Surrogate-model predictions for materials that may not exist (not first-principles results):

formula; symmetry; method; bulk modulus B0 [GPa]
trigonal SrSbIrO6; P-31c, #163; ML-DFT-r2SCAN; 103